Surrogate-model predictions

Formula  Space group  Case  Method  Result
tetragonal SrTiO$_3$  I4/mcm  Y dopant on a Ti site paired with an Y dopant on a Ti site  ML-HSE06  E$_b$ (positive = bound) for Fermi level at the host's own trapped hole's level -0.05 eV
2H-WSe$_2$  P6$_3$/mmc  Ge dopant on a W site paired with a Mo dopant on a W site  surrogate HSE06  E$_b$ (positive = bound) for (Ge$_{\mathrm{W}}$–Mo$_{\mathrm{W}}$)$^{2-}$ from Ge$_{\mathrm{W}}^{2-}$ + Mo$_{\mathrm{W}}^{0}$ -0.21 eV
beta-Ga$_2$O$_3$  C2/m  Ge dopant on a Ga site paired with a N interstitial defect  estimated HSE06  E$_b$ (positive = bound) for neutral defects 1.91 eV
Si  -  B substitutional paired with a Ga substitutional  estimated HSE06  E$_b$ (positive = bound) for E$_F$ at midgap -0.45 eV
bixbyite In$_2$O$_3$  Ia$\bar{3}$  Cu dopant on an In site paired with an O vacancy  ML-estimated HSE06  E$_b$ (positive = bound) for (Cu$_{\mathrm{In}}$–V$_{\mathrm{O}}$)$^{2+}$ from Cu$_{\mathrm{In}}^{0}$ + V$_{\mathrm{O}}^{2+}$ 0.92 eV
ordered Hf$_{0.5}$Zr$_{0.5}$O$_2$  Pc  Na dopant on a Hf site paired with a Ta dopant on a Hf site, ordered alloy  surrogate HSE06  E$_b$ (positive = bound) for E$_F$ at the CBM -1.17 eV
baddeleyite (ZrO$_2$)  -  Sn dopant on a Zr site paired with a Ta dopant on a Zr site  estimated HSE06  E$_b$ (positive = bound) for E$_F$ at midgap 0.09 eV
low quartz (SiO$_2$)  -  Hf dopant on a Si site paired with a Sc dopant on a Si site  ML-predicted HSE06  E$_b$ (positive = bound) for E$_F$ at midgap -0.19 eV